Estimates for ideal, clean interfaces

According to estimated r2SCAN+rVV10, P42/mnm RuO2(110) on Cmmm Ta5B6(010) has a W_sep of 3.9 J/m².
At the estimated r2SCAN+rVV10 level, scandium monoselenide (100) on a calcium(111) substrate shows a W_sep of 1 J/m².
At the estimated r2SCAN+rVV10 level, VRh3(111) on a body-centered cubic tungsten(110) substrate shows a W_sep of 5.5 J/m².
According to estimated r2SCAN+rVV10, P21/c Ag2SiS3(001) on P42/mnm MgSb2O6(100) has a W_sep of 0.5 J/m².
At the estimated r2SCAN+rVV10 level, zinc monoantimonide (100) on a cubic zinc sulfide (110) substrate shows a W_sep of 0.3 J/m².
At the estimated r2SCAN+rVV10 level, platinum(111) on an indium fluoride (0001) substrate (remark: this method failed a lab check: work of separation) shows a W_sep of 0.7 J/m².
According to estimated r2SCAN+rVV10, LaGa2(10-11) on a tantalum nitride (11-20) [P-62m] substrate has a W_sep of 2 J/m².
According to estimated r2SCAN+rVV10, a CuPd(110)/carbon(001) (diamond type) stack (remark: this method failed its lab check) has a W_sep of 3.3 J/m².
According to estimated r2SCAN+rVV10, ruthenium dioxide (100) on a thallium antimony telluride (0001) substrate (remark: this method failed a lab check: work of separation) has a W_sep of 0.7 J/m².
At the estimated r2SCAN+rVV10 level, tetragonal molybdenum dioxide (001) on a titanium trisulfide (001) substrate (remark: this method failed a lab check: work of separation) shows a W_sep of 0.8 J/m².
At the estimated r2SCAN+rVV10 level, Ag3Sn(100) on a molybdenum monocarbide (10-10) substrate shows a W_sep of 2.2 J/m².
At the estimated r2SCAN+rVV10 level, LaGa2(0001) on a titanium nitride (100) substrate shows a W_sep of 1.6 J/m².
According to estimated r2SCAN+rVV10, P-6m2 LiPd(0001) on I4/mmm In(110) has a W_sep of 2.3 J/m².
According to estimated r2SCAN+rVV10, MgPd(100) on a gallium(II) sulfide (0001) substrate (remark: this method failed a lab check: work of separation) has a W_sep of 1 J/m².
At the estimated r2SCAN+rVV10 level, P63/mmc Re(0001) on I4/mcm Nb5Si3(110) shows a W_sep of 4.6 J/m².
According to estimated r2SCAN+rVV10, Pm-3m LuPd(100) on P4/mcc TaTe4(100) has a W_sep of 2.2 J/m².